Machine-learning estimates for known or invented materials (not calculations)

crystal & symmetry & theory & ħω_p [eV] \\
\hline
monoclinic Gd4Hf3In24BiP14 & Pm & ML-r2SCAN & 1.96 \\
TaAl2 & Pnma & ML-r2SCAN & 3.83 \\
tetragonal Ni3Nb4Sb & I4/mmm & ML-r2SCAN & 3.04 \\
cubic Ti5Nb2NiMo3W & Fm-3m & ML-r2SCAN & 4.32 \\
Ca2NiPt3Mg4 & P-4m2 & ML-r2SCAN & 4.13 \\
MgZn6NiPt10 & Pm & ML-r2SCAN & 4.56 \\
tetragonal Zr4MgRh3 & P4/mmm & ML-r2SCAN & 3.90 \\
trigonal InGa2Ge3 & P-3m1 & ML-r2SCAN & 5.17 \\